ML estimates for possibly hypothetical materials (not simulated directly):

- CaMoO₄(001) (I4₁/a) on an Y₃TaO₇(100) (C222₁) substrate: ML-r2SCAN+rVV10 with HSE06 band edges valence offset (film less substrate) -1.7 eV
- PbTiO₃(100) (P4mm) on a SiC(110) (F-43m) substrate: ML-r2SCAN+rVV10 with HSE06 band edges valence offset (film less substrate) -1.2 eV
- Pnma GeSe(100) on Cmc21 Bi2GeO5(100), fit 2: ML-r2SCAN+rVV10 with HSE06 band edges valence offset (film less substrate) 2.9 eV
- P63/mmc WS2(0001) on Cmcm CsCuO(100): ML-r2SCAN+rVV10 with HSE06 band edges valence offset (film less substrate) -0.6 eV
- SrZrO₃(010) (Pnma) on a La₂O₃(0001) (P-3m1) substrate: ML-r2SCAN+rVV10 with HSE06 band edges valence offset (film less substrate) -0.4 eV
- P-3m1 CaMg2Sb2(0001) on Pna21 BeSiN2(010): ML-r2SCAN+rVV10 with HSE06 band edges valence offset (film less substrate) 2.7 eV
- P-3m1 MgO2H2(0001) on F-43m BN(110): ML-r2SCAN+rVV10 with HSE06 band edges valence offset (film less substrate) 2.0 eV
- Ca₃AsN(100) (Pnma) on a CaF₂(111) (Fm-3m) substrate: ML-r2SCAN+rVV10 with HSE06 band edges valence offset (film less substrate) 7.0 eV
- La₂O₂S(0001) (P-3m1) on a SiS₂(110) (Ibam) substrate, coincidence cell 2: ML-r2SCAN+rVV10 with HSE06 band edges valence offset (film less substrate) 1.5 eV
- R-3 Ba2BiSbO6(11-20) on Fd-3m Si(100), fit 3: ML-r2SCAN+rVV10 with HSE06 band edges valence offset (film less substrate) -1.2 eV
- PbSe(111) (Fm-3m) on a PbSe(111) (Fm-3m) substrate, coincidence cell 2: ML-r2SCAN+rVV10 with HSE06 band edges valence offset (film less substrate) 0.0 eV
- LiTa₃O₈(110) (C2/c) on a GaAs(111)A (F-43m) substrate, coincidence cell 2: ML-r2SCAN+rVV10 with HSE06 band edges valence offset (film less substrate) -4.3 eV